Estimates from a network trained on simulations for possibly hypothetical materials (not simulated directly).

formula & symmetry & case & functional & heat of solution ΔH_sol from the pure element [eV] \\
\hline
Sc & #225 & rhodium dissolved at low concentration & ML-DFT (r2SCAN) & -1.47 \\